At the ML-r2SCAN with HSE06's shift level, melt-quenched amorphous Y<sub>0.43</sub>Si<sub>0.4</sub>Al<sub>0.17</sub>O<sub>x</sub> (remark: a learned potential made the glass; this method failed a lab check) shows a predicted optical band gap (Tauc) of 6.23 eV.
At the ML-r2SCAN+rVV10 level, the WAg<sub>2</sub>S<sub>4</sub> homobilayer (remark: this method failed a lab check) shows a work of separation W<sub>sep</sub> of 0.235 J/m².
According to ML-r2SCAN+rVV10 with HSE06 band edges, I-42d CuGaTe<sub>2</sub> (110) with a P4<sub>2</sub>/mnm MnF<sub>2</sub> (100) overlayer has a valence-band offset (MnF<sub>2</sub> minus CuGaTe<sub>2</sub>) of -2.35 eV.
According to ML-r2SCAN+rVV10, Sb<sub>3</sub>PTe<sub>6</sub> (P2<sub>1</sub>/m) has an effective mass of electrons of 0.29 m_0.
At the ML-r2SCAN+U level, Tl<sub>4</sub>Ca<sub>8</sub>MnTa<sub>10</sub>NbO<sub>39</sub> (P1) shows a formation energy per atom of -3.02 eV/atom.
According to an ML model of a dielectric-dependent hybrid+SOC, the β-Al<sub>1.5</sub>In<sub>0.25</sub>Ga<sub>0.25</sub>O<sub>3</sub>/β-Al<sub>1.25</sub>In<sub>0.25</sub>Ga<sub>0.5</sub>O<sub>3</sub> heterojunction on β-Al<sub>1.25</sub>In<sub>0.5</sub>Ga<sub>0.25</sub>O<sub>3</sub>(010) (remark: this method failed a lab check) has a valence-band offset (β-Al<sub>1.5</sub>In<sub>0.25</sub>Ga<sub>0.25</sub>O<sub>3</sub> minus β-Al<sub>1.25</sub>In<sub>0.25</sub>Ga<sub>0.5</sub>O<sub>3</sub>) of -0.06 eV.
At the ML-r2SCAN+rVV10 with HSE06 band edges level, the Ir (111)/YOF (0001) (rhombohedral oxyfluoride type) interface shows an n-SBH of 4.00 eV.
According to ML-r2SCAN meta-GGA, a dilute solid solution of palladium in Al (aluminum) (P6<sub>3</sub>/mmc) has a heat of solution with respect to the pure elemental solute of -1.43 eV.
At the ML-r2SCAN+rVV10 level, melt-quenched amorphous Sb<sub>0.33</sub>Ge<sub>0.27</sub>S<sub>0.21</sub>P<sub>0.19</sub> (remark: a learned potential made the glass) shows a modulus of elasticity of 38.2 GPa.
At the ML-r2SCAN meta-GGA level, a PtY electrode on HfSiO<sub>4</sub>, with 7 O/nm² at the interface (remark: a learned potential made the glass; this method failed a lab check) shows an EWF of 4.13 eV.
According to ML-r2SCAN meta-GGA, SrRhSi3 (Cmmm) has a G of 53 GPa.
At the ML-r2SCAN+rVV10 level, melt-quenched amorphous Al<sub>0.63</sub>Hf<sub>0.3</sub>Te<sub>0.07</sub>O<sub>x</sub> (remark: a learned potential made the glass) shows a density ρ of 5.70 g/cm³.
At the ML-r2SCAN+U level, MgNiP<sub>2</sub>O<sub>7</sub>(010) (P2<sub>1</sub>/c) shows a VBM depth below vacuum of 7.16 eV.
According to ML-r2SCAN+rVV10, Ca<sub>4</sub>As<sub>2</sub>O(103) (I4/mmm) has a surface energy per unit area of 1.02 J/m².
At the ML-r2SCAN with HSE06 band edges level, Mo on GaN (10-10) (remark: this method failed a lab check) shows an n-SBH of 0.88 eV.
At the ML-HSE06 hybrid DFT level, Gd<sub>5</sub>Cu<sub>7</sub>Te<sub>2</sub>O<sub>15</sub> (P-31m) shows a predicted bandgap of 1.64 eV.
At the ML-r2SCAN with HSE06 band edges level, PdSn on ZnS (110) (remark: this method failed a lab check) shows an n-SBH of 1.65 eV.
According to ML-r2SCAN+rVV10, P-3m1 Rb<sub>2</sub>PtC<sub>2</sub> (10-10) covered by P-3m1 CaI<sub>2</sub> (0001) (remark: this method failed a lab check) has a W<sub>sep</sub> of 0.16 J/m².
According to ML-r2SCAN+rVV10, melt-quenched amorphous aluminum silicon zirconium oxynitride (Al<sub>0.54</sub>Si<sub>0.37</sub>Zr<sub>0.09</sub>O<sub>0.995</sub>N<sub>0.49</sub>) (remark: a learned potential made the glass) has a modulus of elasticity of 159 GPa.
According to ML-r2SCAN meta-GGA, NaGaZrS<sub>3</sub> (P2<sub>1</sub>/m) has an effective mass of electrons of 0.80 m_0.
According to ML-r2SCAN meta-GGA, paired Cs-on-V and V-on-Cs antisites in Cs<sub>3</sub>VO<sub>4</sub> (cesium orthovanadate) (C2/c) (charge: 0) has an antisite pair formation energy (nearby sites) of 4.99 eV.
According to ML-r2SCAN meta-GGA, Y2MgPt2 (P4/mbm) has an unscreened plasma frequency of 4.07 eV.
According to ML-r2SCAN+rVV10 with HSE06 band edges, a native Se interstitial in ordered Cd<sub>0.25</sub>Zn<sub>0.75</sub>Se (P-4m2) (in the growth that favours it most) (remark: further charges may be stable) has a formation energy with the Fermi level at midgap of 1.75 eV.
At the ML-HSE06 hybrid DFT level, La<sub>2</sub>Bi<sub>2</sub>Ti<sub>3</sub>O<sub>12</sub> (I4/mmm) (remark: without LO-TO splitting) shows a highest optical phonon frequency at Γ of 870 cm^-1.
At the ML-HSE06 hybrid DFT level, Mg<sub>3</sub>Zn<sub>12</sub>GaOCl<sub>31</sub> (P1) shows a predicted bandgap of 4.89 eV.
At the ML-r2SCAN meta-GGA level, SnMo<sub>2</sub>N<sub>4</sub> (Pc) shows a formation energy per atom of -0.36 eV/atom.
At the ML-r2SCAN+rVV10 level, PdF<sub>2</sub> (palladium(II) fluoride) (Pbcn) shows a m<sub>h</sub>* of 2.57 m_0.
According to ML-HSE06 hybrid DFT, Tm on W's site in WTe2 (P63/mmc) (remark: further charges may be stable; 4f levels left out) has a trap level E<sub>t</sub> − E<sub>v</sub> (+/0) of 0.12 eV.
According to ML-r2SCAN meta-GGA, ScCrS<sub>3</sub>(001) (Pnma) has a surface energy per unit area of 0.71 J/m².
At the ML-r2SCAN meta-GGA level, melt-quenched amorphous aluminum silicon lanthanum oxynitride (Al<sub>0.47</sub>Si<sub>0.38</sub>La<sub>0.15</sub>O<sub>1.067</sub>N<sub>0.415</sub>) (remark: a learned potential made the glass) shows a predicted energy gap including band tails of 3.24 eV.
According to ML-r2SCAN meta-GGA, a neutral C vacancy in In4SiC4 (P63mc) (C-rich) has a defect formation enthalpy ΔH<sub>f</sub> of 0.31 eV.
At the ML-r2SCAN meta-GGA level, Se-doped Co at 500 K shows a Gibbs energy of GB segregation of -0.80 eV.